Machine-learning estimates, not calculations

o-HfO2 [Pca21], Nb on Hf's site next to Si on Hf's site by ML-estimated HSE06 (remark: shallow levels aren't counted) => +3/+2 charge-state transition energy above the VBM 0.34 eV
α-quartz GeO2 [P3121], Sr_Ge substitution next to interstitial H by ML-HSE06 (remark: shallow levels aren't counted) => CBM-referenced depth of ε(0/-1) 3.39 eV
zinc-blende GaAs, Lu_Ga–V_Ga complex [-3] by ML-predicted r2SCAN => migration energy 2.21 eV
YF3 [Pnma], bromine migration by the interstitial mechanism, orthorhombic, charge -1 by ML-predicted r2SCAN => long-range migration barrier 0.82 eV
Hf0.5Zr0.5O2 in hafnia's polar orthorhombic form, with Hf and Zr in alternate (001) planes, Hf_O-La_Zr complex by ML-estimated HSE06 => binding energy (positive if they attract) (Hf_O(+4) + La_Zr(-1) → Hf_O–La_Zr(+3)) 1.29 eV
beta-Ga2O3 [C2/m], Hf_Ga-Na_Ga pair by ML-predicted HSE06 (remark: shallow levels aren't counted) => ε(+1/0) above the valence band maximum 0.76 eV
germanium, Pd on the Ge site paired with S substituting for Ge by estimated HSE06 => binding energy of the pair in charge state +2 1.04 eV
α-quartz SiO2 [P3221], 1NN complex of Re substituting for Si with one Fe atom in place of a host Si atom by surrogate HSE06 => binding energy for Fe_Si(-1) + Re_Si(0) → Fe_Si–Re_Si(-1) 0.45 eV